Estimated by a model fitted to DFT

| Formula | System | Theory | Pairing energy (energy released on pairing) for Al_Hf^1- + P_O^1- → (Al_Hf–P_O)^2- [eV] |
|---|---|---|---|
| baddeleyite-type hafnia | Al–P defect pair (AlHf–PO) | ML-predicted HSE | 0.59 |